Estimates for ideal, clean interfaces

According to estimated r²SCAN+rVV10, Be(0001) on IrO2(100) (rutile structure) (remark: this method has passed no lab check, and failed one on pairs that react) has a work of separation of 5.23 J/m².